SiGe (Ge fraction 0.65625)/SiGe (Ge fraction 0.5) interface (substrate: Si(001)) by ML-HSE06 with spin–orbit coupling (remark: this method failed a lab check) → CBM of Si$_{0.5}$Ge$_{0.5}$ relative to Si$_{0.34375}$Ge$_{0.65625}$ -0.06 eV